Machine-learning estimates, not calculations

estimated HSE06 gives a Be_Zn substitution next to substitutional In on the Zn sublattice in wurtzite ZnO (space group P63mc) a binding energy (positive if they attract) (Be_Zn(0) + In_Zn(+1) → Be_Zn–In_Zn(+1)) of 0.09 eV.